Estimated by a model fitted to DFT

compound	space group	system	method	remark	result
beta-Si3N4	P63/m, no. 176	H–K defect pair (H_i–K_Si)	ML-HSE06	shallow levels aren't counted	transition level ε(4-/2-) measured from the VBM 5.43 eV
alpha-BeO	-	Li–F defect pair (Li_i–F_O)	estimated HSE06	shallow levels aren't counted	transition level ε(0/2+) measured from the VBM 6.33 eV
theta-Al2O3	-	Al–C defect pair (Al_i–C_Al)	ML-HSE06	-	binding energy for neutral pair from neutral constituents (positive if bound) 6.99 eV
zinc-blende ZnS	-	Al diffusing interstitially, q = +3	ML-predicted r2SCAN	-	migration barrier 1.62 eV
diamond cubic Si	-	N–Fe defect pair (N_i–Fe_i)	surrogate HSE06	-	binding energy for (Fe_i–N_i)^{+} from Fe_i^{+} + N_i^{0} (positive if bound) 1.27 eV
tetragonal rutile SnO2	-	N–Hf defect pair (N_i–Hf_Sn)	ML-HSE06	-	binding energy for (Hf_Sn–N_i)^{0} from Hf_Sn^{0} + N_i^{0} (positive if bound) 0.44 eV
HfSiO4	I41/amd, no. 141	Sn–P defect pair (Sn_Hf–P_Si)	ML-predicted HSE06	-	binding energy for Fermi energy at mid-gap (positive if bound) 0.05 eV
B1 MgO	-	Li–Cl defect pair (Li_Mg–Cl_O)	ML-predicted HSE06	-	binding energy for Fermi energy at mid-gap (positive if bound) 1 eV
wurtzite AlN	P63mc	S on N's site next to Sr on Al's site	ML-HSE06	-	binding energy for Fermi energy at mid-gap (positive if bound) 0.56 eV
wurtzite GaN	-	Cl–S defect pair (Cl_i–S_N)	ML-estimated HSE06	-	binding energy for (S_N–Cl_i)^{2+} from S_N^{+} + Cl_i^{+} (positive if bound) -0.6 eV
4H-SiC	-	Na–Cl defect pair (Na_i–Cl_i)	estimated HSE06	-	binding energy for (Cl_i–Na_i)^{0} from Cl_i^{-} + Na_i^{+} (positive if bound) 0.89 eV
LiTaO3	R3c	Sn migration by the interstitial mechanism, rhombohedral, charge +4	ML-estimated r2SCAN	-	migration barrier 2.51 eV
Si2N2O	Cmc21	Na on Si's site next to a vacancy of Si	ML-HSE06	shallow levels aren't counted	transition level ε(3-/2-) measured down from the CBM 2.89 eV
diamond-cubic Ge	Fd-3m	B on Ge's site next to Sb on Ge's site	ML-estimated HSE06	-	binding energy for neutral pair from neutral constituents (positive if bound) 1.09 eV
monoclinic Ga2O3	-	Se–C defect pair (Se_O–C_O)	surrogate HSE06	-	binding energy for neutral pair from neutral constituents (positive if bound) 0.83 eV
monoclinic HfO2	P21/c, no. 14	Be–Zr defect pair (Be_i–Zr_Hf)	ML-estimated HSE06	shallow levels aren't counted	transition level ε(-/0) measured from the VBM 5.39 eV
ordered Hf0.5Zr0.5O2	Pc, no. 7	La–As defect pair (La_Zr–As_Hf), ordered alloy phase	estimated HSE06	shallow levels aren't counted	transition level ε(0/+) measured from the VBM 0.7 eV
ZrO2	P21/c	N migration by the interstitial mechanism, monoclinic, charge +1	surrogate r2SCAN	-	migration barrier 2.24 eV
cuprite Cu2O	-	Mg–Fe defect pair (Mg_Cu–Fe_Cu)	ML-HSE06	shallow levels aren't counted	transition level ε(0/+) measured from the VBM 1.38 eV
zincite (ZnO)	-	Li–C defect pair (Li_Zn–C_O)	ML-estimated HSE06	-	binding energy for neutral pair from neutral constituents (positive if bound) 1.58 eV
zinc-blende GaAs	F-43m, no. 216	Ti–Si defect pair (Ti_Ga–Si_Ga)	surrogate HSE06	-	binding energy for (Si_Ga–Ti_Ga)^{+} from Si_Ga^{+} + Ti_Ga^{0} (positive if bound) 0 eV
anatase (TiO2)	-	Zn–Al defect pair (Zn_Ti–Al_Ti)	ML-estimated HSE06	-	binding energy for (Al_Ti–Zn_Ti)^{0} from Al_Ti^{0} + Zn_Ti^{0} (positive if bound) 0.7 eV
BN	F-43m	Be on B's site next to interstitial vanadium (V, which isn't a vacancy)	ML-estimated HSE06	-	binding energy for Fermi energy at the conduction band edge (positive if bound) 0.09 eV
alpha-quartz SiO2	P3221, no. 154	C–Na defect pair (C_i–Na_Si)	surrogate HSE06	shallow levels aren't counted	transition level ε(2-/-) measured down from the CBM 2.96 eV